Estimates, from a fitted model

For each compound: ML-estimated melting point [K]; ML-estimated formation energy [eV/atom]
orthorhombic B₂Ir (Pmmn, orthorhombic) = 1748 -0.16
CaNiSiO4 = 1949 -2.74
Gd₅S₇ = 2073 -2.36
K3Li2I2Br3 = 769 -1.80
Fe1.0098Pd0.0102Se2 = 1331 -0.37
W₂Ti₆K₆O₂₁ = 1418 -2.85
CsO₃ (caesium ozonide) = 573 -0.68
TlP (thallium phosphide) = 807 0.00